Properties predicted by machine learning for known or invented materials (not calculations)

- WPd2Ag in P6_3/mmc: ML-r2SCAN formation energy 0.05 eV per atom
- CaZrxHf1−xO3 (x = 0.75)–KxNa1−xSbO3 (x = 0.5) heterointerface, coherently strained to (001)-oriented Ba0.5Pb0.5TiO3: an ML model of a dielectric-dependent hybrid with spin–orbit coupling (remark: this method failed a lab check) electron barrier from the first layer into the second -4.04 eV